These calculated values have been blurred a little, so none is exact.

Within approximate r²SCAN+rVV10 with HSE06 band edges, the E_c(AlGaAs₂) - E_c(Ba₃V₂O₈) for the tetragonal AlGaAs₂(100) [zincblende (110)]/rhombohedral barium orthovanadate (011̄2) interface comes to about 0.27 eV.
Q: What is the approximate r²SCAN+rVV10 with HSE06 band edges E_c(MgO₂H₂) - E_c(KPrS₂) for P-3m1 MgO2H2(0001) on R-3m KPrS2(0001) (remark: 4f levels left out)? A: about 0.52 eV.
Q: What is the approximate r²SCAN+rVV10 with HSE06 band edges E_c(TlBiS₂) - E_c(ZnS) for the rhombohedral thallium bismuth sulfide (011̄2)/hexagonal zinc sulfide (101̄0) [4H polytype] interface? A: -2.0 eV.
Q: What is the approximate r²SCAN+rVV10 with HSE06 band edges E_c(Li₂AgSb) - E_c(ZnSe) for the cubic Li₂AgSb(110)/cubic zinc selenide (110) interface? A: about 0.3 eV.
The approximate r²SCAN+rVV10 with HSE06 band edges number for the E_c(HfSe₃) - E_c(GaN) of the monoclinic hafnium triselenide (001)/cubic gallium nitride (110) interface is -2.12 eV.
Density functional theory with approximate r²SCAN+rVV10 with HSE06 band edges puts the E_c(K₃OI) - E_c(Ta₂O₅) for Pm-3m K3OI(110) on C2/c Ta2O5(100) at 0.12 eV.
Method: approximate r²SCAN+rVV10 with HSE06 band edges; property: E_c(BaBiO₃) - E_c(Rb₂Te); structure: the monoclinic barium bismuthate (001)/cubic rubidium telluride (111) interface; value: -1.26 eV.
Our approximate r²SCAN+rVV10 with HSE06 band edges estimate of the E_c(K₃AuO) - E_c(RbLaS₂) for the cubic potassium auride oxide (110)/rhombohedral RbLaS₂(101̄4) interface is -2.3 eV.
For the tetragonal K₂MgH₄(001)/tetragonal InGaAs₂(100) [zincblende (110)] interface, the E_c(K₂MgH₄) - E_c(InGaAs₂) expected from approximate r²SCAN+rVV10 with HSE06 band edges is 2.06 eV.
The table lists the approximate r²SCAN+rVV10 with HSE06 band edges E_c(CaF₂) - E_c(Sb₂Te₂Se) for the cubic calcium fluoride (111)/rhombohedral Sb₂Te₂Se(0001) interface as about 3.82 eV.
Density functional theory with approximate r²SCAN+rVV10 with HSE06 band edges puts the E_c(CuBSe₂) - E_c(Ba₃P₄) for the tetragonal CuBSe₂(110)/orthorhombic Ba₃P₄(010) interface at 0.40 eV.
Approximate r²SCAN+rVV10 with HSE06 band edges puts the E_c(LaAlO₃) - E_c(GaP) for the rhombohedral lanthanum aluminate (101̄4)/cubic gallium phosphide (110) interface at about -0.68 eV.
